Machine-learning estimates for real and hypothetical materials (not first-principles results).

Within ML-r2SCAN, Mg8Sn4Pd3Au9 (Cm) is found to have a daylight through a 10 nm film of 34.9 %. LaPr3Si7PIr7 (R3m) was studied in ML-r2SCAN, where its daylight through a 10 nm film equals 31.3 %. Within ML-r2SCAN, WMoSiB2 (Imm2) is found to have a daylight through a 10 nm film of 20.9 %. Within ML-r2SCAN, Zr12NbGa3Si4Sn2 (P-3m1) is found to have a daylight through a 10 nm film of 24.8 %. PdAgAu (C2) was studied in ML-r2SCAN, where its daylight through a 10 nm film equals 30.2 %. Zn5Ga2Cd2 (Imma) was studied in ML-r2SCAN, where its daylight through a 10 nm film equals 10.7 %. Within ML-r2SCAN, Y3Si4AgSb6Au7 (P321) is found to have a daylight through a 10 nm film of 19.6 %. Within ML-r2SCAN, Nb2Sn5B2As (P2/m) is found to have a daylight through a 10 nm film of 16.0 %. Within ML-r2SCAN, YHfPd (P4/nmm) is found to have a daylight through a 10 nm film of 27.6 %. ThFeAl4 (Cmcm) was studied in ML-r2SCAN, where its daylight through a 10 nm film equals 17.4 %. Within ML-r2SCAN, Zr3Ni8Pt (R3m) is found to have a daylight through a 10 nm film of 19.2 %. SrCo2In2 (P4/nmm) was studied in ML-r2SCAN, where its daylight through a 10 nm film equals 29.6 %. Within ML-r2SCAN, Ca2Ni2AsTi (Immm) is found to have a daylight through a 10 nm film of 30.5 %. Within ML-r2SCAN, TmAuIn (P-62m) is found to have a daylight through a 10 nm film of 23.1 %. Within ML-r2SCAN, Hf3Ti18Ga3S7 (P4/nmm) is found to have a daylight through a 10 nm film of 23.6 %. Within ML-r2SCAN, CaAg2ZnAl (I-4m2) is found to have a daylight through a 10 nm film of 37.7 %. Within ML-r2SCAN, Sc2Ir5Ge (Pbam) is found to have a daylight through a 10 nm film of 16.0 %. Within ML-r2SCAN, CuAu4Zn4 (I4/mmm) is found to have a daylight through a 10 nm film of 30.1 %. Cu2SbAs (Amm2) was studied in ML-r2SCAN, where its daylight through a 10 nm film equals 36.6 %. Mn15Al6Fe6Ge4 (Pca21) was studied in ML-r2SCAN, where its daylight through a 10 nm film equals 23.5 %. Ca2CuIrN2 (Pmmm) was studied in ML-r2SCAN, where its daylight through a 10 nm film equals 60.2 %. NbCuSb (F-43m) was studied in ML-r2SCAN, where its daylight through a 10 nm film equals 24.0 %. Mg5AlRu2Au2 (Ama2) was studied in ML-r2SCAN, where its daylight through a 10 nm film equals 26.0 %. Within ML-r2SCAN, Ni2AuFe3 (P4/mmm) is found to have a daylight through a 10 nm film of 23.2 %. La3Ni3Sb (P63/m) was studied in ML-r2SCAN, where its daylight through a 10 nm film equals 25.3 %. Ge3W2 (C2/m) was studied in ML-r2SCAN, where its daylight through a 10 nm film equals 21.1 %. Within ML-r2SCAN, MoFe5Y4 (P4/mmm) is found to have a daylight through a 10 nm film of 24.2 %. Within ML-r2SCAN, Ba6Ge9Ir2Pd12Ru (P-4m2) is found to have a daylight through a 10 nm film of 36.4 %. NiPd2Se6 (C2/m) was studied in ML-r²SCAN+rVV10, where its daylight through a 10 nm film equals 22.4 %. Within ML-r2SCAN, Fe4Co9Ni15Ge5 (P4mm) is found to have a daylight through a 10 nm film of 20.5 %. Ta6IrZn (Pm-3) was studied in ML-r2SCAN, where its daylight through a 10 nm film equals 12.7 %. W2RhCl (P4/mmm) was studied in ML-r2SCAN, where its daylight through a 10 nm film equals 19.1 %.